Output of a DFT surrogate for materials that may not exist.

crystal	symmetry	theory	remark	highest zone-center phonon frequency [cm-1]
Ti3CoO8	P1, triclinic	ML-r²SCAN+U	without LO-TO splitting	828